Estimates from a network trained on simulations for known or invented materials (not calculations):

| crystal | functional | remark | formation energy [eV/atom] |
|---|---|---|---|
| amorphous Al60Ni25Si15 oxynitride with 42% N | ML-r²SCAN+rVV10 | a learned potential made the glass | -2.08 |
| amorphous Zr–Si–S (9 at.% Zr, 14 at.% Si and 77 at.% S) | ML-r²SCAN+rVV10 | a learned potential made the glass | -0.57 |
| amorphous Hf–As–Te–S (9 at.% Hf, 7 at.% As, 10 at.% Te and 74 at.% S) | ML-r²SCAN+rVV10 | a learned potential made the glass | -0.21 |
| amorphous Ga–Ge–Te–S (14 at.% Ga, 20 at.% Ge, 49 at.% Te and 17 at.% S) | ML-r²SCAN+rVV10 | a learned potential made the glass | -0.17 |
| amorphous As54Al46 oxide | ML-r²SCAN+rVV10 | a learned potential made the glass | -2.26 |
| amorphous As–Te–Se (19 at.% As, 50 at.% Te and 31 at.% Se) | ML-r²SCAN+rVV10 | a learned potential made the glass | 0.08 |
| amorphous SiBON (31.7 at.% Si, 5.6 at.% B, 44.5 at.% O and 18.2 at.% N) | ML-r²SCAN+rVV10 | a learned potential made the glass | -2.26 |
| amorphous Si–Te–Se (38 at.% Si, 36 at.% Te and 26 at.% Se) | ML-r²SCAN+rVV10 | a learned potential made the glass | -0.13 |